Throughout this document, values are a machine-learned model's estimates of what the named functional would produce, not calculations or measurements. Some random noise has been added.

Property: binding energy (positive if they attract) (between neutral defects); system: a complex of bismuth substituting for oxygen and tungsten substituting for aluminum in theta-alumina; ML-predicted HSE06 value: 0.8 eV.
The binding energy Eb (positive if bound) for neutral defects obtained with ML-predicted HSE06 for Sb on O's site next to interstitial vanadium in β-Ga2O3 (C2/m) is about 2.1 eV.
Applied to a nearest-neighbor Ru_i–Se_O pair in ZrSiO4 (I41/amd, No. 141), ML-predicted HSE06 gives the binding energy (positive if they attract) (between neutral defects) as 1.11 eV.
Entry for Fe on Ti's site next to Ga on Ti's site in anatase TiO2 (I41/amd): ML-predicted HSE06 binding energy (positive if they attract) (between neutral defects) = 0.3 eV.
The ML-predicted HSE06 functional places the binding energy (positive if they attract) (between neutral defects) for a defect pair of Sr at the Ge position and C in an interstitial position (Sr(Ge)–C(i)) in α-quartz GeO2 at about 3.8 eV.
Evaluating the complex binding energy for neutral defects (isolated defects minus complex) for a Zn–Te defect pair (ZnGa–TeO) in monoclinic gallia with ML-predicted HSE06 gives about 1.5 eV.
For the binding energy Eb (positive = bound) for neutral defects of a V(P)-F(P) pair in InP, ML-predicted HSE06 yields 1.36 eV.
ML-predicted HSE06 | carbon substituting for zinc neighboring iron in an interstitial position in cubic SeZn | binding energy of the complex (positive means attraction) for neutral defects | 4.2 eV
As for the Mo_W–V_S pair in 2H-WS2, the complex binding energy (neutral pair from neutral constituents, positive means attraction) with ML-predicted HSE06 comes out at about 0.37 eV.
Estimated E_bind for neutral defects (positive if bound) for interstitial nitrogen next to interstitial tungsten in B3 AlAs (ML-predicted HSE06): 2.5 eV.
The ML-predicted HSE06 prediction for the binding energy (positive if they attract) (between neutral defects) of the arsenic–cobalt complex (As_Se–Co_i) in 2H-WSe2 (P63/mmc) is 1.6 eV.
